Estimates from a network trained on simulations for real and hypothetical materials (not first-principles results)

| compound | functional | remark | Young's modulus [GPa] |
|---|---|---|---|
| Se-Te-As glass (32 at.% Te and 16 at.% As, balance Se) | ML-r2SCAN+rVV10 | a learned potential made the glass | 16 |
| aluminum silicon tantalum oxide glass (Al0.7Si0.22Ta0.08O1.69) | ML-r2SCAN+rVV10 | a learned potential made the glass | 126 |
| amorphous (SnO₂)₀.₅₄₇(In₂O₃)₀.₁₅₅(ZnO)₀.₂₁₁(Ga₂O₃)₀.₀₈₇ | ML-r2SCAN+rVV10 | a learned potential made the glass | 118 |
| glassy Cu-Sn-W (17 at.% Sn and 11 at.% W, balance Cu) | ML-r2SCAN | a learned potential made the glass; the modulus is about 15% above a fully relaxed glass's | 85 |